YCuS<sub>2</sub> (100) (Pnma) on top of scandium tantalate (11-1) (P2/c) by ML-r²SCAN+rVV10 with HSE06 band edges -> valence offset (film less substrate) 2.99 eV
BNi<sub>16</sub>Si<sub>31</sub> (I-43m) by ML-DFT (r2SCAN) -> plasma frequency 3.85 eV
NbPd<sub>3</sub> (101) (I4/mmm)/yttrium fluoride (010) (Pnma) by ML-r²SCAN+rVV10 (remark: this method failed a lab check) -> work of separation 0.94 J/m²
BaErS<sub>2</sub> (R-3m) by ML-DFT (r2SCAN) -> phonon-limited resistivity at 300 K 23.6 μΩ cm
interface between aluminum (111) and monoclinic tungsten trioxide-structured tungsten trioxide (−101) by ML-r²SCAN+rVV10 with HSE06 band edges -> electron barrier -0.10 eV
CaYGa3S7 (P21), Al on S's site, in the growth that favours it most by ML-r²SCAN with HSE06 band edges (remark: further charges may be stable) -> formation energy with Fermi level in mid gap 3.17 eV
La<sub>2</sub>O<sub>2</sub>Te (I4/mmm) by ML-HSE06, on the structure from r²SCAN -> electronic permittivity 5.85
BPF6 (Pmmn), B vacancy, in the growth that favours it most by ML-r²SCAN with HSE06 band edges (remark: further charges may be stable) -> formation energy with Fermi level in mid gap 1.10 eV
monolayer h-BN on Co(10-10) by ML-r²SCAN+rVV10 with HSE06 band edges (remark: this method failed a lab check) -> electron barrier 2.43 eV
Sc2SiBS (P63/mmc), (11-28) surface by ML-DFT (r2SCAN) -> surface energy 1.36 J/m2
bismuth selenide monolayer on a titanium diselenide electrode by ML-r²SCAN+rVV10 -> unrelaxed work of separation 0.25 J/m²
SrZrO3/AgSbO3 on KTa0.25Nb0.75O3(001) by an ML model of a dielectric-dependent hybrid+SOC (remark: this method failed a lab check) -> hole barrier from the first layer into the second -1.04 eV
GaAs<sub>1−x</sub>Sb<sub>x</sub> (x = 0.625)/AlAs<sub>1−x</sub>P<sub>x</sub> (x = 0.1875) heterojunction, strained to InSb (001) by ML-HSE06+SOC (remark: this method failed a lab check) -> hole barrier from the first layer into the second 0.60 eV
In8SbAs7 (F-43m), As and Sb on each other's sites, charge: 0 by ML-r²SCAN+rVV10 -> energy to exchange two nearby atoms -0.22 eV
(010)-oriented Ca<sub>6</sub>PSb<sub>3</sub> surface (P2<sub>1</sub>/c) by ML-r²SCAN+rVV10 -> surface energy 0.75 J/m2
O<sub>2</sub>Te (P4<sub>1</sub>2<sub>1</sub>2), Zr<sub>O</sub> center, in the growth regime where the defect forms most readily by ML-r²SCAN with HSE06 band edges (remark: further charges may be stable) -> formation energy with Fermi level in mid gap 4.54 eV
C<sub>2</sub>MnO<sub>6</sub>Sr (P2/c) by ML-PBEsol+U -> electronic permittivity 2.98
interface between ruthenium aluminide (110) and cubic perovskite-structured potassium magnesium fluoride (110) by ML-r²SCAN+rVV10 with HSE06 band edges -> electron barrier 3.31 eV
melt-quenched amorphous Mo-Ti (34 at.% Ti, balance Mo) by ML-DFT (r2SCAN) (remark: a learned potential made the glass) -> density 8.12 g/cm³
(0001)-oriented Bi<sub>3</sub>Hf<sub>5</sub>Na surface (P6<sub>3</sub>/mcm) by ML-DFT (r2SCAN) -> work function 3.06 eV
interface between Zr<sub>2</sub>Ag and cadmium selenide (000-1) by ML-r²SCAN with HSE06 band edges (remark: this method failed a lab check) -> electron barrier -0.07 eV
indium fluoride (0001) (R-3c)/tantalum hemicarbide (0001) (P-3m1) by ML-r²SCAN+rVV10 (remark: this method failed a lab check) -> work of separation 3.21 J/m²
monolayer PbI2 on TaC(100) by ML-r²SCAN+rVV10 with HSE06 band edges (remark: this method failed a lab check) -> electron barrier -0.49 eV
Sc3Nb3Sn2GeO18 (R3m) by ML-DFT (r2SCAN) -> predicted band gap 3.26 eV